LiZnAsS4 (I-4) by ML-HSEsol -> estimated E_g^dir 3.44 eV
NaFe2Rh3O8 (R3m) by ML-r²SCAN+U -> estimated E_g^dir 1.13 eV
Mg6AsPN2 (R32) by ML-HSE06 hybrid DFT -> estimated E_g^dir 2.38 eV
Zn(NH2)F (Pna21) by ML-HSE06 hybrid DFT -> estimated E_g^dir 5.06 eV